These calculated values have been blurred a little, so none is exact

approximate HSE gives the N–Ti complex (NO–TiHf) in hafnium oxide (HfO2) (space group Pca2_1, #29) (remark: some electrons of N_O–Ti_Hf(-6) may be the host's own; N_O–Ti_Hf(-6) may not be converged) a binding energy Eb (energy cost of separating the pair) for N_O′ + Ti_Hf′′ + 3 e⁻ -> (N_O–Ti_Hf)′′′′′′ of -0.36 eV.

approximate HSE predicts that Zn on Ga's site next to a vacancy of Ga in zinc-blende GaAs (space group F-43m) (remark: Zn_Ga–v_Ga(0) can rearrange into a lower defect; the host may rearrange around Zn_Ga–v_Ga(0); Zn_Ga–v_Ga can rearrange into a lower defect; v_Ga can rearrange into a lower defect) has a binding energy Eb (energy cost of separating the pair) for Zn_Ga′ + Va_Ga^{×} + h⁺ -> (Zn_Ga–Va_Ga)^{×} of 0.36 eV.